Every entry in this file is a machine-learned estimate of what the listed functional would return, not a calculated or measured result. Some random noise has been added.

The ML-predicted DFT-HSE06 number for the incremental binding energy (separate cluster and interstitial minus the combined complex, all neutral) of an interstitial chromium atom trapped by the S2V cluster in Si-I is 1.6 eV.
Note on a single silver interstitial at the interface between V and Ge (110) (remark: an idealized interface): interface segregation energy with ML-predicted DFT-r2SCAN is -2.3 eV.
The interfacial work of separation (both surfaces relaxed, impurity retained by the one that binds it more strongly) that ML-predicted r2SCAN+rVV10 assigns to Ta (110) deposited over 2.6e14 chlorine atoms per square centimetre on orthorhombic perovskite-structured YAlO3 (100) (remark: this method failed a lab check: a work of adhesion's change between two substrates) is 1.1 J m⁻².
This section concerns the (Tiᵢ–Cl_N) defect complex in AlN, whose association energy (isolated defects minus complex) for neutral defects in ML-predicted DFT-HSE06 is -0.4 eV.
With exchange and correlation described by ML-predicted DFT-r2SCAN, the bulk-to-interface transfer energy (dopant energy at the best interface site minus that in the semiconductor) for the Ta3Sn/Si (110) heterointerface hosting a single iron interstitial (remark: an idealized interface) is -2.87 eV.
ML-predicted DFT-HSE06 predicts the neutral-pair binding energy for one ruthenium atom in place of a host W atom in the first coordination shell of a single silver adatom in 1L WSe2 to be 1.4 eV.
System: an extra hafnium atom between lattice sites at the buried interface of PdGa5-covered Si (110) (remark: an idealized interface); functional: ML-predicted DFT-r2SCAN; bulk-to-interface segregation energy: -2.1 eV.
For reference, the ML-predicted DFT-HSE06 vacancy-dopant cluster binding energy (amount by which the neutral cluster lies below all its isolated neutral parts) for a dopant-vacancy complex of composition BeBiV in silicon-I is about 3.88 eV.
Applied to the Nb (110)/zircon-structured HfSiO4 (101) boundary decorated with oxygen at 13.2 atoms per nm² (remark: this method failed a lab check: a work of adhesion's change between two substrates), ML-predicted r2SCAN+rVV10 gives the relaxed work of separation (cost per unit area of detaching the film, with the impurity on the more favourable face) as 1.4 J m⁻².
ML-predicted DFT-HSE06 predicts the pair binding energy (energy released on pairing) for neutral pair from neutral constituents for Mn_{Ge}–Coᵢ in quartz-type germania to be about 4.1 eV.
The entry for the Sn_Ti–Auᵢ center in tetragonal strontium titanate records the ML-predicted DFT-HSE06 association energy (> 0 is attractive) for neutral pair from neutral constituents as 0.12 eV.
Question: For Ba substituting for Ge adjacent to Ru substituting for Ge in zinc-blende Si<sub>0.5</sub>Ge<sub>0.5</sub> (#216, modeled as an ordered alloy), what is the pairing energy (neutral pair from neutral constituents, energy cost of separating the pair) in ML-predicted DFT-HSE06? Answer: 0.73 eV.
For one platinum atom in an interstitial position at the interface of Pd2Ge on SiGe (001) (remark: an idealized interface), the segregation energy (final minus initial energy as the dopant leaves the semiconductor interior for the best interface site) at the ML-predicted DFT-r2SCAN level of theory is -1.7 eV.
ML-predicted DFT-HSE06 predicts the E_b for neutral defects (positive = bound) for a B interstitial complexed with a missing In atom in CuAu-type InGaAs₂ (an ordered alloy) to be about 3.8 eV.
When oxygen at an interstitial site at the plane of contact between Au and Ge (111) (remark: an idealized interface) is treated with ML-predicted DFT-r2SCAN, the segregation energy (minimum dopant energy over interface sites minus its energy within the semiconductor) is -0.7 eV.
With exchange and correlation described by ML-predicted DFT-HSE06, the association energy (positive means attraction) for neutral pair from neutral constituents for As on Si's site next to Pd on Si's site in zinc-blende SiGe (F-43m, an ordered alloy) is 1.8 eV.
